Estimated by a model fitted to DFT

Compound & Space group & System & Functional & Result \\
\hline
rhombohedral LaAlO3 & - & vacancy left by a missing Al atom directly beside the Be_Al substitutional defect & surrogate HSE06 & binding energy of the pair in charge state -2 0.33 eV \\
HfZrO4 & Pc & substitutional Br on the O site paired with a single Si atom replacing Hf at nearest-neighbour distance, an ordered alloy & estimated HSE06 & binding energy with pair and constituents neutral 1.43 eV \\
zinc-blende ZnS & - & interstitial cobalt beside a chlorine atom occupying a sulfur site & ML-estimated HSE06 & binding energy with the Fermi level at the conduction band's bottom 0.75 eV \\
β-Si3N4 & - & substitutional Sn on the Si sublattice beside Mg in place of one Si atom & ML-HSE06 & binding energy, neutral complex from neutral partners 0.33 eV \\
monoclinic HfO2 & - & single Sc atom replacing Hf paired with one Cr atom in an interstitial position at nearest-neighbour distance & ML-HSE06 & binding energy (attraction positive) for Sc_Hf(-1) + Cr_i(+3) → Sc_Hf–Cr_i(+2) 1.12 eV \\
InGaZnO4 & P2/m & substitutional K on the Zn sublattice next to Sr in place of one Zn atom, an ordered alloy & ML-HSE06 & binding energy for E_F pinned at the valence band's top 0.12 eV \\
3C-SiC & - & S substituting for C in the first coordination shell of Be substituting for C & estimated HSE06 & binding energy (positive if they attract) (between neutral defects) 4.12 eV \\
MgO & Fm-3m & complex of the Sn_Mg substitutional defect and the Be interstitial at nearest-neighbour separation & ML-predicted HSE06 & binding energy (attraction positive) for Sn_Mg(+2) + Be_i(+2) → Sn_Mg–Be_i(+4) -1.7 eV \\
rutile SnO2 & P42/mnm & vacant O site beside Re on the Sn site & ML-estimated HSE06 & neutral-state association energy 0.4 eV \\
bixbyite In2O3 & - & nearest-neighbor pair of a Na interstitial and W replacing an In atom & estimated HSE06 & binding energy (positive if they attract) (W_In(+3) + Na_i(+1) → W_In–Na_i(+4)) -1.02 eV \\
zinc-blende InP & - & substitutional Zn on the In sublattice next to interstitial N & ML-predicted HSE06 & binding energy (positive if they attract) (Zn_In(-1) + N_i(+1) → Zn_In–N_i(0)) 0.81 eV \\
cubic Y$_{2}$O$_{3}$ & Ia$\bar{3}$ & pair made of interstitial vanadium and scandium incorporated on the yttrium sublattice & surrogate HSE & pairing energy for Sc$_{Y}^{0}$ + vanadium$_{i}^{+3}$ → (Sc$_{Y}$-vanadium$_{i}$)$^{+3}$ (energy cost of separating the pair) 0.47 eV \\
zinc-blende GaSb & - & N replacing a Sb atom next to P substituting for Sb & ML-predicted HSE06 & binding energy (Fermi level at the valence band's top) -0.09 eV \\
zinc-blende GaAs & - & one As atom in place of a host Ga atom and Nb substituting for Ga side by side & estimated HSE06 & charge-conserving binding energy for As_Ga(0) + Nb_Ga(0) → As_Ga–Nb_Ga(0) 0.33 eV \\
wurtzite ZnO & P63mc & Fe substituting for Zn paired with interstitial F at nearest-neighbour distance & estimated HSE06 & binding energy associated with Fe_Zn(0) + F_i(-1) → Fe_Zn–F_i(-1) 0.26 eV \\
ZrSiO4 & I41/amd & one Y atom in place of a host Si atom with one Mn atom in an interstitial position as its nearest neighbour & estimated HSE06 & binding energy of the complex formed via Y_Si(-1) + Mn_i(0) → Y_Si–Mn_i(-1) 0.37 eV \\